| compound | method | remark | result |
|---|---|---|---|
| kesterite Cu₂ZnGeTe₄(001)/chalcopyrite CuAlTe₂(001) junction | ML-r2SCAN+rVV10 with HSE06 band edges | - | valence-band edge of Cu₂ZnGeTe₄ above that of CuAlTe₂ 0.38 eV |
| P-3m1 Sm2O2S(0001) on P63/mmc Na3P(10-10), fit 2 | ML-r2SCAN+rVV10 with HSE06 band edges | 4f levels left out | valence-band edge of Sm₂O₂S above that of Na₃P -1.98 eV |
| trigonal BeF₂(101̄1)/half-Heusler TmNiSb(110) junction, fit 2 | ML-r2SCAN+rVV10 with HSE06 band edges | 4f levels left out | valence-band edge of BeF₂ above that of TmNiSb -7.25 eV |
| β-TeO₃(112̄0)/tetragonal GeO₂(100) junction | ML-r2SCAN+rVV10 with HSE06 band edges | - | valence-band edge of TeO₃ above that of GeO₂ -0.86 eV |
| orthorhombic PbO(100)/cubic CuCl(110) junction | ML-r2SCAN+rVV10 with HSE06 band edges | - | valence-band edge of PbO above that of CuCl 0.19 eV |
| orthorhombic Ca₂Si(001)/orthorhombic CaSO₄(100) junction | ML-r2SCAN+rVV10 with HSE06 band edges | - | valence-band edge of Ca₂Si above that of CaSO₄ 5.83 eV |
| I-42d MgGeP2(110) on P-3m1 Nd2O3(0001) | ML-r2SCAN+rVV10 with HSE06 band edges | 4f levels left out | valence-band edge of MgGeP₂ above that of Nd₂O₃ 2.09 eV |
| cubic NaBr(100)/rhombohedral KLaO₂(101̄4) junction, fit 2 | ML-r2SCAN+rVV10 with HSE06 band edges | - | valence-band edge of NaBr above that of KLaO₂ -1.21 eV |
| ferroelectric orthorhombic HfO₂(100)/rhombohedral Ba₃W₂O₉(011̄2) junction | ML-r2SCAN+rVV10 with HSE06 band edges | - | valence-band edge of HfO₂ above that of Ba₃W₂O₉ -0.25 eV |
| half-Heusler NdPdBi(110)/tetragonal WO₃(001) junction | ML-r2SCAN+rVV10 with HSE06 band edges | 4f levels left out | valence-band edge of NdPdBi above that of WO₃ 2.48 eV |
| TiO₂(101) [I4₁/amd]/monoclinic TiS₃(001) junction | ML-r2SCAN+rVV10 with HSE06 band edges | - | valence-band edge of TiO₂ above that of TiS₃ -2.41 eV |
| perovskite GdScO₃(100)/cubic BaSnO₃(110) junction, fit 2 | ML-r2SCAN+rVV10 with HSE06 band edges | 4f levels left out | valence-band edge of GdScO₃ above that of BaSnO₃ 0.25 eV |